Surrogate-model predictions

According to surrogate hybrid DFT (HSE06), a hafnium vacancy next to a hafnium vacancy in o-hafnium oxide (Pca2₁, no. 29) has a complex binding energy (positive if bound) for (V_Hf-V_Hf) (q = -8) from V_Hf (q = -4) + V_Hf (q = -4) of -1.44 eV.